ML-r²SCAN gives Fe/Zn site exchange in Ca2Zn16Fe (R3m) (charge: 0) an energy cost of swapping two nearby atoms of -0.14 eV.
ML-r²SCAN predicts that BiPtTe (P21/m) has an E_form of -0.32 eV atom⁻¹.
ML-r2SCAN+rVV10 with HSE06 band edges gives Nb vacancy in NbIn2Te2Cl9 (Pccn) (in the growth that favours it most) (remark: further charges may be stable) a defect formation energy at mid-gap of 1.77 eV.
ML-r2SCAN+rVV10 gives InSn3Te4 (P4/mmm) a bulk modulus of 45.3 GPa.